Surrogate-model predictions for materials that may not exist

compound	symmetry	system	theory	remark	result
Hf<sub>3</sub>P<sub>4</sub>	P-3m1, #164	-	ML-r²SCAN+rVV10	-	estimated band gap 0.00 eV
non-crystalline H<sub>31</sub>Hf<sub>57</sub>N<sub>12</sub> (ρ = 2.014 g/cm³)	-	-	ML-DFT (r2SCAN)	a learned potential made the glass	static dielectric constant 16.0
yttrium arsenate (YAsO<sub>4</sub>)	P2<sub>1</sub>/c, #14	-	ML-DFT (r2SCAN)	-	formation energy -2.57 eV/atom
TlYTe<sub>2</sub>	R-3m, #166	-	ML-r²SCAN+rVV10	-	mean lattice thermal conductivity with one isotope of each element at 300 K by the Boltzmann equation in r2SCAN 1.35 W/(m K)
In<sub>0.75</sub>Ga<sub>0.25</sub>As<sub>0.25</sub>P<sub>0.75</sub>/Al<sub>0.8125</sub>Ga<sub>0.1875</sub>As<sub>0.125</sub>Sb<sub>0.875</sub> heterojunction, (001) orientation, at the in-plane lattice constant of InP	-	-	ML-HSE06 with spin–orbit coupling	this method failed a lab check	hole barrier from the first layer into the second -0.70 eV
Cs<sub>6</sub>WP<sub>4</sub>	P6<sub>3</sub>mc, #186	-	ML-r²SCAN and r²SCAN+rVV10	-	static dielectric constant 9.3
PtBi<sub>4</sub>	I4<sub>1</sub>/a, #88	(213) surface	ML-DFT (r2SCAN)	-	surface energy 0.35 J/m2
monolayer WSSe (Se side down) on Ti3C2Cl2	-	-	ML-r²SCAN+rVV10	-	unrelaxed work of separation 0.29 J/m²
non-crystalline Si<sub>0.64</sub>La<sub>0.32</sub>Sc<sub>0.04</sub>O<sub>x</sub>N<sub>y</sub> (N/(N+O) = 0.29)	-	-	ML-hybrid DFT (HSE06)	a learned potential made the glass	estimated gap with tail states 4.41 eV
F-43m CuI(110) on P21/c La2Si2O7(011)	-	-	ML-r²SCAN+rVV10 with HSE06 band edges	-	valence offset (film less substrate) 1.85 eV
Rh(001)/ZrSiO<sub>4</sub>(101)	-	-	ML-r²SCAN+rVV10 with HSE06 band edges	-	electron barrier 3.21 eV
InPO4	Cmcm	N on O's site	ML-DD-RSH-CAM	further charges may be stable	transition level above valence band (+1/0) 1.56 eV
Cu(111) contact to single-layer PdSe<sub>2</sub>	-	-	ML-r²SCAN+rVV10 with HSE06 band edges	this method failed a lab check	electron barrier 0.91 eV
scheelite-type CaZnF<sub>4</sub>(001) on hexagonal WSe<sub>2</sub>(0001)	-	-	ML-r²SCAN+rVV10 with HSE06 band edges	-	valence offset (film less substrate) -5.16 eV
Mn<sub>2</sub>Al<sub>4</sub>Fe<sub>3</sub>Sb<sub>6</sub>Rh<sub>4</sub>	I-42m, #121	(110) surface	ML-DFT (r2SCAN)	-	work function 4.50 eV
non-crystalline Si<sub>0.82</sub>Y<sub>0.18</sub>O<sub>1.91</sub>	-	-	ML-r²SCAN with HSE06's shift	a learned potential made the glass; this method failed a lab check	estimated Tauc gap 6.67 eV